Values estimated by a neural network for known or invented materials (not simulated directly):

When the orthorhombic cadmium diphosphide (100)/α-GaF₃ (011̄2) interface is calculated with ML-r2SCAN+rVV10 (remark: this method failed a lab check), the work of separation is 0.57 J/m². When the tetragonal zinc tin arsenide (110)/cubic strontium oxide (100) interface is calculated with ML-r2SCAN+rVV10 (remark: this method failed a lab check), the work of separation is 0.55 J/m². When the cubic silicon (110)/cubic strontium fluoride (110) interface is calculated with ML-r2SCAN+rVV10 (remark: this method failed a lab check), the work of separation is 0.85 J/m². We ran ML-r2SCAN+rVV10 on the cubic magnesium aluminate (110)/cubic scandium oxide (100) interface (remark: this method failed a lab check) and found that its work of separation is 2.27 J/m².